Output of a DFT surrogate for known or invented materials (not calculations)

ML-HSE06 hybrid DFT predicts that CuCs4TeS2O13 (I-42m) has an estimated E_gap of 3.47 eV.